Output of a DFT surrogate for materials that may not exist.

compound, space group, system, method, remark, formation energy for EF in the middle of the band gap [eV]
orthorhombic Cd₄Te₃S, "Pmn2₁, #31", "O incorporated on the S sublattice (OS), in the growth limit that most favours this defect", ML-r2SCAN+rVV10 with HSE06 band edges, further charges may be stable, 0.89